* CuRh₄ (P2/c): ML-DFT (r2SCAN) imaginary part of the dielectric constant due to interband transitions at 1.5 eV 49.7
* Ag₆CoIrSi₆Te₄ (P4mm): ML-DFT (r2SCAN) imaginary part of the dielectric constant due to interband transitions at 1 eV 17.4
* BaCd₂La₂Li₃Te₁₀U (C2/m): ML-r²SCAN+rVV10 formation enthalpy with spin-orbit coupling -1.24 eV/atom
* K3H22C30N3O14 (C2/c): ML-r²SCAN with spin–orbit coupling bandgap (r2SCAN, SOC included) 2.41 eV
* NiSnTi (F4̄3m): ML-DFT (r2SCAN) maximum g33 over all directions 21 mV m/N
* Ni (100) deposited on ScVO₄ (110): ML-r²SCAN+rVV10 interfacial dipole -0.25 eV
* Zr2Rh4Pt2B (I4/mmm): ML-DFT (r2SCAN) reflectivity (550 nm) 55.1 %
* La6In2ON (Fm-3m): ML-DFT (r2SCAN) (remark: probably metallic, and in good metals electrons carry most of the heat) minimal lattice thermal conductivity (k_min) 0.584 W/(m K)
* Sr6GaCr(BO3)6 (R-3), at 300 K: ML-r²SCAN+U median group velocity of heat-carrying phonons 3.25 km/s
* Gd₄MgMnO₈ (F4̄3m): ML-hybrid DFT (HSE06) Δn 0.003
* In₃SrTe₂Zr₃ (P6̄2m): ML-DFT (r2SCAN) worst-axis ρ0λ 60 ×10⁻¹⁶ Ω m²
* CoGeO₄Pb (P6₃): ML-r²SCAN+U bandgap calculated with spin–orbit coupling (SOC) 3.05 eV
* K5InH2Cl10 (P31m): ML-r²SCAN+rVV10 shifted to the HSE06 gap static index of refraction (electronic only) 1.61
* F₂OW (P2₁): ML-r²SCAN shifted to the HSE06 gap static index of refraction (electronic only) 2.46
* Cl₆HgK₂NbTi₂ (P3): ML-r²SCAN+rVV10 max. phonon frequency 351 1/cm
* LiMnGeO4 (Imma): ML-r²SCAN+U estimated minimum direct energy gap 1.51 eV